Properties predicted by machine learning for real and hypothetical materials (not calculations):

With ML-r²SCAN+U, we obtain for Li1 Ni2 O5 P1 (space group Cc) a m<sub>h</sub> of 5 m_e.
Calculations on RbK3MgBr6 (space group P-1) with ML-hybrid DFT (HSE06) yield a predicted energy band gap of 5.3 eV.
Calculations on CaGe deposited on CdSe (000-1) with ML-DFT (r2SCAN) yield an areal energy density of the interface of -1.6 J m-2.
Calculations on Ni1 O6 W2 (space group P-3) with ML-r²SCAN+U yield a formation energy from the elements of -1.9 eV atom⁻¹.
Calculations on C1 O14 Pb4 Te2 Ti2 (space group Cm) with ML-r²SCANh (remark: without LO-TO splitting) yield a highest optical phonon frequency at Γ of 1245 1/cm.
Calculations on Ho1 O10 Pa1 S1 Te1 Zn1 (space group P-1) with ML-DFT (r2SCAN) yield a total (electronic + ionic) dielectric constant of 14.
With ML-r²SCAN+rVV10, we obtain for amorphous Pb42Ta32Te26 oxide (remark: a learned potential made the glass) a modulus of elasticity of 42 GPa.
Calculations on the (010) surface of BiPS4 (space group I222) (from the bulk band edges) with ML-hybrid DFT (HSE06) yield an E<sub>vac</sub> − E<sub>VBM</sub> of 6.9 eV.
With ML-r²SCAN+U, with HSE06's ε∞, we obtain for Cs<sub>2</sub>PuO<sub>2</sub>Cl<sub>4</sub> (dicesium plutonyl tetrachloride) (space group P-1) a total (electronic + ionic) dielectric constant of 5.6.
Calculations on Al1 Ca3 Pd4 Zn3 (space group P6<sub>2</sub>22) with ML-DFT (r2SCAN) yield a formation energy from the elements of -0.7 eV atom⁻¹.
Calculations on C2 Hf3 Lu3 Sb10 Th6 (space group P-6) with ML-DFT (r2SCAN) yield a rigidity modulus of 51 GPa.
Calculations on ordered Rb<sub>0.25</sub>Cs<sub>0.5</sub>Na<sub>0.25</sub>Cl (space group P2/m) with ML-r²SCAN+rVV10 yield a m<sub>h</sub> of 4 m_e.
Calculations on non-crystalline Si<sub>19</sub>As<sub>8</sub>Se<sub>53</sub>Te<sub>20</sub> with ML-r²SCAN+D3 (remark: a learned potential made the glass) yield a predicted electronic band gap ignoring tail states of 1.6 eV.
Calculations on MgRh deposited on CdS (000-1) with ML-DFT (r2SCAN) yield an areal energy density of the interface of -0.1 J m-2.
Calculations on Bi1 Ni1 Pt6 (space group P4/mmm) with ML-DFT (r2SCAN) yield a free-carrier plasma frequency of 3.2 eV.
Calculations on the TiAl (101)/BeAl<sub>2</sub>O<sub>4</sub> (100) contact with ML-r²SCAN+rVV10 with HSE06 band edges (remark: this method failed a lab check) yield an n-type Schottky barrier height of 4.3 eV.
Calculations on PbTa<sub>2</sub>O<sub>6</sub> (lead metatantalate) (space group P4/mmm) with ML-DFT (r2SCAN) yield a m<sub>h</sub> of 1.1 m_e.
Calculations on non-crystalline 52.9ZnO–32.2MgO–14.9Al<sub>2</sub>O<sub>3</sub> (mol%) with ML-r²SCAN+rVV10 (remark: a learned potential made the glass) yield a modulus of elasticity of 107 GPa.
Calculations on Er1 Ir1 Pd11 Zn2 (space group I4/mmm) with ML-DFT (r2SCAN) yield a rigidity modulus of 53 GPa.
With ML-DFT (r2SCAN), we obtain for Bi1 P1 Sc4 Se2 (space group R3) a rigidity modulus of 49 GPa.
With ML-DFT (r2SCAN), we obtain for B7 O12 Sb1 (space group P1) a predicted energy band gap of 5.3 eV.
With ML-r²SCAN+rVV10 with HSE06 band edges, we obtain for a film of CaBr<sub>2</sub> (010) on Ge (100), lattice match 3 a valence-band edge of CaBr<sub>2</sub> above that of Ge of -3.1 eV.
Calculations on MoN (0001) covered by Rh (001) with ML-r²SCAN+rVV10 (remark: this method failed a lab check) yield a work of separation of 3.9 J m-2.
With ML-hybrid DFT (HSE06), we obtain for the (100) facet of As1 N50 Ta29 (space group Amm2) (from the bulk band edges) an E<sub>vac</sub> − E<sub>VBM</sub> of 5.7 eV.
Calculations on amorphous Te71Pb22K7 oxide with ML-r²SCAN+rVV10 (remark: a learned potential made the glass) yield a modulus of elasticity of 34 GPa.
Calculations on the (101) surface of La5Te5S2 (space group C2/m) with ML-RPBE yield an adsorption energy of atomic hydrogen at the GGA-RPBE level of -0.4 eV.
Calculations on the junction between Ga<sub>0.6875</sub>In<sub>0.3125</sub>Sb and In<sub>0.5</sub>Al<sub>0.5</sub>As<sub>0.5</sub>Sb<sub>0.5</sub> grown on GaAs(001) with ML-HSE06 + spin-orbit coupling (remark: this method failed a lab check) yield a valence-band edge of In<sub>0.3125</sub>Ga<sub>0.6875</sub>Sb above that of In<sub>0.5</sub>Al<sub>0.5</sub>As<sub>0.5</sub>Sb<sub>0.5</sub> of 0.7 eV.
With ML-r²SCAN with HSE06 band edges, we obtain for interstitial Cu in CuInO2 (space group R-3m) (in the growth that favours it most) (remark: further charges may be stable) a midgap formation energy of 1.5 eV.
With ML-r²SCAN+rVV10 with HSE06 band edges, we obtain for the SrSn (010)/BiI<sub>3</sub> (01-12) contact (remark: this method failed a lab check) an n-type Schottky barrier height of 0.1 eV.
Calculations on the Nb<sub>2</sub>C (100)/Al<sub>6</sub>Ge<sub>5</sub> (10-11) contact with ML-r²SCAN+rVV10 with HSE06 band edges (remark: this method failed a lab check) yield an n-type Schottky barrier height of 0.5 eV.
Calculations on Cmc21 MoP2(010) on I-42d ZnSnP2(110), fit 2 with ML-r²SCAN+rVV10 with HSE06 band edges (remark: this method failed a lab check) yield an n-type Schottky barrier height of 0.8 eV.
With ML-DD-RSH-CAM, we obtain for the point defect v<sub>O</sub> in ScVO<sub>4</sub> (scandium orthovanadate) (space group I4<sub>1</sub>/amd) (remark: further charges may be stable) an ε(+1/0) − E<sub>v</sub> of 4.5 eV.